Machine-learned estimates follow: all values approximate what the named method would give, and none is a calculation or measurement. Some random noise has been added.

We report the surrogate HSE06 attachment energy (one extra neutral interstitial joining a neutral cluster, positive if bound) for an interstitial C atom added to a complex of one vacancy and three Al on adjoining lattice sites in Si (Fd-3m) as 5.3 eV.
Surrogate HSE06 puts the pair binding energy (neutral charge states, negative if unbound) for a defect pair in SiGe, ordered as zinc blende (the real alloy is random) with O at an interstitial site next to one Y atom in place of a host Si atom at 1.6 eV.
Entry for the nearest-neighbour configuration of an interstitial Ni atom and a single N interstitial in Ge (remark: all defects neutral): surrogate HSE06 defect-defect binding energy = 1.81 eV.
In surrogate HSE06, the binding energy (neutral pair relative to its separate neutral parts, positive if bound) associated with Si with Fe at an interstitial site sitting right next to a single F interstitial is 1.1 eV.
